Surrogate-model predictions

Fd-3m PrPt2(111) on Fm-3m Cu(100) / estimated r²SCAN+rVV10 / work of separation W_sep 2.9 J/m^2
Pnma Rb2ZnCl4(001) on P-3m1 BaMg2Bi2(10-11) / estimated r²SCAN+rVV10 / work of separation W_sep 0.4 J/m^2
rock salt-structured TaN (110)/Mg (0001) interface / estimated r²SCAN+rVV10 (remark: this method has passed no lab check, and failed one on pairs that react) / work of separation W_sep 2.5 J/m^2
R-3m PtTe(0001) on Pnma SnSe(100) / estimated r²SCAN+rVV10 (remark: this method failed a lab check: work of separation) / work of separation W_sep 0.4 J/m^2
P-31c Ti3O(0001) on Pa-3 PdSb2(111) / estimated r²SCAN+rVV10 / work of separation W_sep 3.4 J/m^2
P63/mmc Hf(0001) on P63/mmc Tb(0001) / estimated r²SCAN+rVV10 / work of separation W_sep 2.9 J/m^2
Ba2In2O5 (100) deposited on RbTmO2 (0001) / estimated r²SCAN+rVV10 / work of separation W_sep 0.6 J/m^2
Fm-3m TbN(100) on Pnma Sr3SiO(010) / estimated r²SCAN+rVV10 / work of separation W_sep 1 J/m^2
PdCoO2 (01-15) deposited on hexagonal CdSe (11-20) / estimated r²SCAN+rVV10 (remark: this method failed a lab check: work of separation) / work of separation W_sep 1.3 J/m^2
FeB (001) deposited on NiSi2 (110) / estimated r²SCAN+rVV10 / work of separation W_sep 2.8 J/m^2
HfRu (110) deposited on cubic ZnS (100) / estimated r²SCAN+rVV10 (remark: this method failed a lab check: work of separation) / work of separation W_sep 2.3 J/m^2
Si-ended Mo3Si (110)/Zr (0001) interface / estimated r²SCAN+rVV10 (remark: this method has passed no lab check, and failed one on pairs that react) / work of separation W_sep 4.1 J/m^2
I-4 Cu2ZnSnSe4(001) on Cmcm AgCuS(010) / estimated r²SCAN+rVV10 / work of separation W_sep 0.7 J/m^2
Ta3AlC2 (0001) deposited on Ta2Ni (101) / estimated r²SCAN+rVV10 / work of separation W_sep 5 J/m^2
ThOSe (001) deposited on SrTiO3 (100) / estimated r²SCAN+rVV10 / work of separation W_sep 0.6 J/m^2
Zn (0001) deposited on CaSb2O6 (10-11) / estimated r²SCAN+rVV10 (remark: this method failed a lab check: work of separation) / work of separation W_sep 1.1 J/m^2
Bi (0001) deposited on InSbS3 (001) / estimated r²SCAN+rVV10 (remark: this method failed a lab check: work of separation) / work of separation W_sep 0.3 J/m^2
YZn (100) deposited on Sr (10-10) / estimated r²SCAN+rVV10 / work of separation W_sep 1.6 J/m^2
NiAl(110) on AlN(10−10) (wurtzite structure) / estimated r²SCAN+rVV10 (remark: this method failed its lab check) / work of separation W_sep 2.3 J/m^2
YN (100) deposited on Bi2TeO6 (010) / estimated r²SCAN+rVV10 / work of separation W_sep 1.8 J/m^2
Im-3m W(110) on Pm-3m ScPt3(100) / estimated r²SCAN+rVV10 / work of separation W_sep 5.2 J/m^2
I41md NbAs(001) on Im-3m Ir3Ge7(110) / estimated r²SCAN+rVV10 / work of separation W_sep 3.8 J/m^2
ε-TaN-structured TaN (11−20)/Y (0001) interface / estimated r²SCAN+rVV10 (remark: this method has passed no lab check, and failed one on pairs that react) / work of separation W_sep 3.4 J/m^2
HfSe3 (10-1) deposited on hexagonal GaN (11-20) / estimated r²SCAN+rVV10 / work of separation W_sep 0.4 J/m^2
Mo (111) deposited on InVO4 (010) / estimated r²SCAN+rVV10 (remark: this method failed a lab check: work of separation) / work of separation W_sep 2.1 J/m^2
Co2MnSi (110) deposited on YB4 (100) / estimated r²SCAN+rVV10 / work of separation W_sep 2.5 J/m^2
TmTl (100) deposited on Ag (100) / estimated r²SCAN+rVV10 / work of separation W_sep 2.3 J/m^2
Fm-3m TaC(100) on Pm-3m TmIn3(110) / estimated r²SCAN+rVV10 / work of separation W_sep 1.7 J/m^2
FeNi3 (100) deposited on NaH (100) / estimated r²SCAN+rVV10 (remark: this method failed a lab check: work of separation) / work of separation W_sep 1.4 J/m^2
Pm-3m TmMg(100) on Pnnm FeP2(010) / estimated r²SCAN+rVV10 (remark: this method failed a lab check: work of separation) / work of separation W_sep 3.3 J/m^2
IrGe4 (10-11) deposited on cubic GaN (100) / estimated r²SCAN+rVV10 (remark: this method failed a lab check: work of separation) / work of separation W_sep 3.4 J/m^2
Sc2C (01-11) deposited on YB2 (10-11) / estimated r²SCAN+rVV10 / work of separation W_sep 2.6 J/m^2